Learned estimates of DFT results.

tetragonal YN2GeSi (No. 129)
functional: ML-DFT (r2SCAN)
K: 127 GPa

hexagonal Mo2ZnC (No. 194)
functional: ML-DFT (r2SCAN)
K: 215 GPa

trigonal HoVFeIr3Pd (No. 156)
functional: ML-DFT (r2SCAN)
K: 209 GPa

triclinic Hf5MnPH11O6 (No. 2)
functional: ML-r²SCAN+U+rVV10
K: 95 GPa

monoclinic Dy6Ge2AsTe3 (No. 12)
functional: ML-r²SCAN+rVV10
K: 72 GPa

monoclinic Ti9Mn2Al2GaRh (No. 12)
functional: ML-DFT (r2SCAN)
K: 128 GPa

orthorhombic CaWO3 (No. 20)
functional: ML-r²SCAN+U
K: 164 GPa

monoclinic Fe8ZnAl2 (No. 12)
functional: ML-DFT (r2SCAN)
K: 148 GPa

tetragonal Ta4GeNi (No. 124)
functional: ML-DFT (r2SCAN)
K: 226 GPa

orthorhombic YCr5Fe7 (No. 44)
functional: ML-DFT (r2SCAN)
K: 112 GPa

cubic Sr10Si8SbMo2C (No. 221)
functional: ML-DFT (r2SCAN)
K: 50 GPa

Ca2As2O7 (Fd-3m)
functional: ML-DFT (r2SCAN)
K: 183 GPa